compound; functional; remark; ε(0)
amorphous Nb35Ti33Ta21Ni11 oxide; ML-r2SCAN; a learned potential made the glass; 23.6